Machine-learning estimates, not calculations

At the ML-r²SCAN+rVV10 level, TaRu (110) covered by Mo2N (001) shows a work of separation of 4.51 J/m².
According to ML-r²SCAN+rVV10, Fd-3m ScNi2(100) on I4/mmm In(001) has a work of separation of 2.7 J/m².
According to ML-r²SCAN+rVV10, CaAgP (10-10) covered by t-HfO2 (101) has a work of separation of 1.15 J/m².
According to ML-r²SCAN+rVV10, PtSe2 (0001) covered by ZrTe (11-20) has a work of separation of 1.09 J/m².
According to ML-r²SCAN+rVV10, ScGe2 (021) covered by Ca (110) has a work of separation of 2.11 J/m².
According to ML-r²SCAN+rVV10, TiSe (10-10) covered by rock-salt NbN (100) has a work of separation of 0.96 J/m².
At the ML-r²SCAN+rVV10 level, KCl (100) covered by SnO2 (100) shows a work of separation of 0.31 J/m².
According to ML-r²SCAN+rVV10, YCu5 (10-10) covered by MgB2 (0001) has a work of separation of 3.99 J/m².
At the ML-r²SCAN+rVV10 level, Cmcm KCuO2(010) on Fm-3m NaI(100) shows a work of separation of 0.16 J/m².
At the ML-r²SCAN+rVV10 level, R-3m RbDyO2(10-14) on R-3m RbSmO2(10-14) shows a work of separation of 1.46 J/m².
According to ML-r²SCAN+rVV10, P63/mmc Mg(0001) on I-42m V3S(110) has a work of separation of 1.82 J/m².
At the ML-r²SCAN+rVV10 level, Cu2GeTe3 (010) covered by NbP (101) shows a work of separation of 1.91 J/m².
At the ML-r²SCAN+rVV10 level, PbS (100) covered by ZnFe2O4 (100) shows a work of separation of 1.26 J/m².
At the ML-r²SCAN+rVV10 level, Ti3Se4 (10-10) covered by PaN (100) shows a work of separation of 1.9 J/m².
At the ML-r²SCAN+rVV10 level, AlSb (110) covered by CdSnAs2 (101) shows a work of separation of 0.82 J/m².
At the ML-r²SCAN+rVV10 level, body-centered cubic W (100) covered by NdTe (100) shows a work of separation of 2.68 J/m².
At the ML-r²SCAN+rVV10 level, the Bi (0001)/K-terminated KMgF3 (001) (cubic perovskite structure) interface (remark: this method failed a lab check: a work of adhesion's change between two substrates) shows a work of separation of 0.18 J/m².
At the ML-r²SCAN+rVV10 level, NdCd (100) covered by Ni3C (11-23) shows a work of separation of 3.8 J/m².
According to ML-r²SCAN+rVV10, Tc (0001) covered by TaB2 (10-11) has a work of separation of 4.07 J/m².
At the ML-r²SCAN+rVV10 level, CaWO4 (101) covered by Pd2Si (10-10) (remark: this method failed a lab check: work of separation) shows a work of separation of 0.71 J/m².
According to ML-r²SCAN+rVV10, ZnO (11-20) covered by Ta3S2 (010) (remark: this method failed a lab check: work of separation) has a work of separation of 0.43 J/m².
According to ML-r²SCAN+rVV10, Zn3Mo2O9 (001) covered by TlInSe2 (100) has a work of separation of 0.9 J/m².
At the ML-r²SCAN+rVV10 level, AlTaO4 (001) covered by RuAl (110) (remark: this method failed a lab check: work of separation) shows a work of separation of 1.34 J/m².
According to ML-r²SCAN+rVV10, Pbcn CaNb2O6(100) on Pnma LaInO3(110) has a work of separation of 1.6 J/m².
According to ML-r²SCAN+rVV10, cubic CdSe (110) covered by TaRu (101) (remark: this method failed a lab check: work of separation) has a work of separation of 1.94 J/m².
At the ML-r²SCAN+rVV10 level, ZrW2 (110) covered by NdHg (110) shows a work of separation of 3.19 J/m².
At the ML-r²SCAN+rVV10 level, Y(0001) on ZnGa2O4(001) (spinel structure) (remark: this method failed a lab check: a work of adhesion's change between two substrates) shows a work of separation of 2.48 J/m².
According to ML-r²SCAN+rVV10, NaNO3 (10-14) covered by GeF2 (100) has a work of separation of 0.3 J/m².
According to ML-r²SCAN+rVV10, the Ag (111)/Y2SiO5 (001) (X2 oxyorthosilicate structure) interface (remark: this method failed a lab check: a work of adhesion's change between two substrates) has a work of separation of 0.74 J/m².
At the ML-r²SCAN+rVV10 level, t-ZrO2 (101) covered by FePt (101) (remark: this method failed a lab check: work of separation) shows a work of separation of 1.24 J/m².
At the ML-r²SCAN+rVV10 level, the Au (001)/Ti-terminated Ti2SnC (0001) (211 MAX structure) interface (remark: this method has passed no lab check, and failed one on pairs that react) shows a work of separation of 4.34 J/m².
At the ML-r²SCAN+rVV10 level, KBr (110) covered by Co3O4 (110) shows a work of separation of 0.75 J/m².